Properties predicted by machine learning for real and hypothetical materials (not simulated directly)

According to ML-r2SCAN, IrSr₈Si₂O₁₄ (No. 123) (temp. 300 K) has an isotopically pure lattice thermal conductivity of 1.69 W/(m K).
At the ML-r2SCAN level, Hf₂LiN₃ (No. 63) shows a mean lattice thermal conductivity with one isotope of each element at 300 K by the Boltzmann equation in r2SCAN of 16.5 W/(m K).
At the ML-r2SCAN+rVV10 level, beta-NaFeO2-type InLiSe₂ shows a mean lattice thermal conductivity with one isotope of each element at 300 K by the Boltzmann equation in r2SCAN of 5.0 W/(m K).
At the ML-r2SCAN level, LiCa2Fe2N3 (C2/c) (at 300 K) shows an isotopically pure lattice thermal conductivity of 7.5 W/(m K).
According to ML-r2SCAN, ordered GaSb₀.₁₂₅As₀.₈₇₅ (No. 216) (temp. 300 K) has an isotopically pure lattice thermal conductivity of 30.1 W/(m K).
At the ML-r2SCAN+rVV10 level, SnMgRbCsSb₂ (No. 104) shows a mean lattice thermal conductivity with one isotope of each element at 300 K by the Boltzmann equation in r2SCAN of 0.76 W/(m K).
According to ML-r2SCAN+U, NiCu₂Si₂O₇ (No. 113) (temp. 300 K) has an isotopically pure lattice thermal conductivity of 2.17 W/(m K).
According to ML-r2SCAN+rVV10, Ca2Sn3Po4Te4 (R-3m) (at 300 K) has an isotopically pure lattice thermal conductivity of 1.21 W/(m K).
According to ML-r2SCAN+U, VSnF₄ (No. 15) (temp. 300 K) has an isotopically pure lattice thermal conductivity of 1.75 W/(m K).
At the ML-r2SCAN+U level, Co₂P₅O₁₅ (No. 13) (temp. 300 K) shows an isotopically pure lattice thermal conductivity of 1.83 W/(m K).
At the ML-r2SCAN level, LuY2BiO7 (P4/mnc) shows a mean lattice thermal conductivity with one isotope of each element at 300 K by the Boltzmann equation in r2SCAN of 2.02 W/(m K).
According to ML-r2SCAN+rVV10, Mg₂SrS₃ (No. 164) (temp. 300 K) has an isotopically pure lattice thermal conductivity of 4.0 W/(m K).